Output of a DFT surrogate for real and hypothetical materials.

Task: estimate the ML model of the study of a defect (r2SCAN, against HSE06's band edges) result for a Cl dopant on a S site in CsCuSiS<sub>3</sub> (P2<sub>1</sub>/c) (remark: further charges may be stable).
Answer: formation energy of the defect with the Fermi level at mid-gap, under growth conditions that favour it 1.64 eV